Machine-learning estimates for materials that may not exist.

When the (100) surface of MgCdGe2O6 (space group Pca21) is calculated with ML-DFT (PBEsol), the valence band maximum below the vacuum level is 6.6 eV.